ML estimates (not simulated directly).

| formula | space group | method | estimated bandgap energy [eV] |
|---|---|---|---|
| Ni5Ag2Ga2 | C2/m | ML-r²SCAN | 0.00 |